Li2O in Fm-3m, H on O's site
functional: ML-HSE06
remark: further charges may be stable
acceptor ionization energy (0/−): 4.68 eV

junction between Al$_{0.0625}$Ga$_{0.9375}$As$_{0.875}$P$_{0.125}$ and Ga$_{0.625}$In$_{0.375}$As, (001) orientation, at the in-plane lattice constant of In$_{0.625}$Ga$_{0.375}$As
functional: ML-HSE06+SOC
remark: this method failed a lab check
CBO (In$_{0.375}$Ga$_{0.625}$As − Al$_{0.0625}$Ga$_{0.9375}$As$_{0.875}$P$_{0.125}$): -0.30 eV

Nb$_4$N$_5$ in I4/m, No. 87
functional: ML-r2SCAN, quasi-harmonic to first order
α$_V$/3 at 300 K (r2SCAN): 6.6 ×10⁻⁶ K⁻¹

junction between AlSb and GaSb$_{0.625}$As$_{0.375}$, (001) orientation, at the in-plane lattice constant of GaAs$_{0.375}$Sb$_{0.625}$
functional: ML-HSE06+SOC
remark: this method failed a lab check
VBO (AlSb − GaAs$_{0.375}$Sb$_{0.625}$): -0.12 eV